{"formula": "orthorhombic Am3NaGeS7", "sg": "Pmna, No. 53", "xc": "ML-r²SCAN", "shear sound velocity [km/s]": 2.08}
{"formula": "tetragonal Ti2HfMoO8", "sg": "I-4m2, No. 119", "xc": "ML-r²SCAN", "shear sound velocity [km/s]": 4.03}
{"formula": "cubic NiRh2Ta", "sg": "Fm-3m, No. 225", "xc": "ML-r²SCAN", "shear sound velocity [km/s]": 2.78}
{"formula": "hexagonal RuNb3Ga2", "sg": "P6_3/mmc, No. 194", "xc": "ML-r²SCAN", "shear sound velocity [km/s]": 2.89}